These calculated values have been blurred a little, so none is exact

monoclinic HfO2, nearest-neighbor Zr_{Hf}–S_{O} pair | approximate HSE | binding energy (neutral defects, energy cost of separating the pair): 0.01 eV